Estimates, from a fitted model

ML-estimated Debye temperature θ_D [kelvins]:
Pd0.08Au0.92 | 172
Hf0.29Ta0.71 | 196
CaMgAu3 | 183
In2Ni15Se15 | 265
Si0.6B1.4Mo | 705
YPd2Si (Fm-3m) | 249
EuNi2 | 239
YbPtFe | 218
In2Mo5P | 323
BiIr2Nb | 204
Cu2Sn2Y | 266
CuLa3 | 152
As2S9Te2 | 189
Cd3HgNaNdS6 | 218
ZnNi3N0.4O0.6 | 349
Ni4As8.77Sn3.23 | 273